crystal; symmetry; case; functional; remark; formation energy with Fermi level in mid gap [eV]
samarium disulfide; No. 71; V_Sm, growth conditions giving the lowest defect formation energy; ML-r²SCAN+rVV10 with HSE06 band edges; further charges may be stable; 2.2
SrAl2Sb2O7; R32; O vacancy, in the growth that favours it most; ML-r²SCAN with HSE06 band edges; further charges may be stable; 2.5
Al₄Ba₃O₉; No. 2; K_Ba, growth conditions giving the lowest defect formation energy; ML-r²SCAN with HSE06 band edges; further charges may be stable; 0.2
sodium sulfide; No. 225; Ce_Na, growth conditions giving the lowest defect formation energy; ML-r²SCAN with HSE06 band edges; further charges may be stable; 0.0